Predictions of a model fitted to DFT for known or invented materials

We ran ML-r2SCAN+rVV10 on CuI(111)A [F4̄3m] with a Pt₂Si(100) [I4/mmm] overlayer (remark: this method failed a lab check) and found that its W_sep is 1.04 J/m^2.

When Pm-3m LaSn3(100) on Pbcn V2C(010) is calculated with ML-r2SCAN+rVV10 (remark: this method failed a lab check), the W_sep is 2.96 J/m^2.